A fitted model's guesses (not first-principles results):

Ca dissolved in Pd at 700 K was studied in ML-r2SCAN, where its free energy of segregation to grain boundaries equals -0.54 eV. The (1 0 0) surface plane of monoclinic InGaSnTe (space group #9) was studied in ML-r2SCAN, where its ionization potential equals 4.59 eV. Within ML-r2SCAN, the Si_Sn + Sn_Si antisite pair in tetragonal ordered Sn0.2Si0.8 (space group #139) (charge: 0) is found to have an energy to exchange two nearby atoms of 0.82 eV. Within ML-r2SCAN+rVV10, monoclinic C2H2KN9 (space group #14) is found to have a bulk modulus of 19.6 GPa. Within ML-r2SCAN+rVV10, monoclinic C4H9Al5La2O15 (space group #9) is found to have a hole mass of 11.9 m_e. tetragonal BiInSc4 (space group #113) was studied in ML-r2SCAN, where its shear modulus equals 40.2 GPa. monolayer GaSe on Os(0001) was studied in ML-r2SCAN+rVV10, where its unrelaxed work of separation equals 0.98 J/m². Within ML-DD-RSH-CAM, NaAcO2 (space group I41/amd) is found to have a predicted band gap of 5.37 eV.